{"formula": "InB₂As₃", "sg": "Cc, no. 9", "case": "As-on-B antisite, in the growth that favours it most", "xc": "ML-r2SCAN+rVV10 with HSE06 band edges", "remark": "further charges may be stable", "formation energy with Fermi level at valence band top (charge +2) [eV]": 1.1}